monoclinic CaLaCdCuS4 (C2) / ML-r2SCAN+rVV10 / E_f: -1.59 eV/atom